Output of a DFT surrogate for known or invented materials (not first-principles results)

In3Si3As3Se2S in P-1 by ML-r2SCAN and r2SCAN+rVV10 => ε(0) 15
Zr6SiB11 in P-62m, (10-10) surface by ML-r2SCAN => E<sub>surf</sub> 2.8 J m-2